ML-DFT (r2SCAN) gives monoclinic Cs4GeO3(NH2)2 in P2_1/c, #14 a hole effective mass of 16 m_0.

ML-DFT (r2SCAN) predicts that hexagonal Ca6La2Pr3Mg9Sb15 in P6_3/mmc, #194 has a hole effective mass of 0.4 m_0.

ML-DFT (r2SCAN) predicts that BaSi4O9 in Pmm2 has a hole effective mass of 4 m_0.

ML-r2SCAN+U predicts that monoclinic Y4U2Co5Ni2O20 in C2/m, #12 has a hole effective mass of 5 m_0.

ML-r2SCAN+rVV10 gives Cs4K6InAgBr12 in C2/m a hole effective mass of 10 m_0.

ML-DFT (r2SCAN) gives cubic RbMgF3 in Pm-3m, #221 a hole effective mass of 5 m_0.

ML-HSE06 with spin–orbit coupling predicts that Tl3LaY2S6 in C2/m has a hole effective mass of 0.3 m_0.

ML-DFT (r2SCAN) predicts that trigonal TeOs8S7F24 in P3m1, #156 has a hole effective mass of 12 m_0.